These calculated values have been blurred a little, so none is exact

{"compound": "wurtzite ZnO", "system": "Cu in place of one Zn atom paired with an extra, interstitial H atom", "method": "approximate HSE06", "binding energy of the complex formed via Cu_Zn(0) + H_i(+1) + e⁻ → Cu_Zn–H_i(0) [eV]": 1.43}
{"compound": "diamond-cubic Ge", "space_group": "Fd-3m", "system": "nearest-neighbor pair of a vacant Ge site and C at a Ge site", "method": "approximate HSE06", "defect-pair binding energy for C_Ge(0) + v_Ge(0) → C_Ge–v_Ge(0) [eV]": 0.2}